Surrogate-model predictions

| Compound | Space group | Case | Theory | Remark | Transition level above valence band (+5/+3) [eV] |
|---|---|---|---|---|---|
| monoclinic HfO2 | P21/c | substitutional As on the O site as a nearest neighbour of interstitial Be | ML-estimated HSE06 | shallow levels aren't counted | 1.66 |